Calculated results with some random noise added

approximate HSE06 predicts that a vacancy of Al next to interstitial H in wurtzite AlN in P63mc (remark: v_Al can rearrange into a lower defect) has a binding energy (positive if they attract) (v_Al(-2) + H_i(+1) → v_Al–H_i(-1)) of 3.74 eV.
approximate HSE06 predicts that a B substitutional on Si neighboring a F substitutional on O in sinoite (Si₂N₂O) has a binding energy (positive if they attract) (Fermi level at mid-gap) of 2.86 eV.
approximate HSE06 gives a Sn substitutional neighboring interstitial F in Ge a binding energy (positive if they attract) (between neutral defects) of 0.45 eV.
approximate HSE06 gives a B substitutional on C neighboring a C vacancy in zinc-blende SiC a binding energy (positive if they attract) (B_C(-1) + v_C(+2) → B_C–v_C(+1)) of 1.27 eV.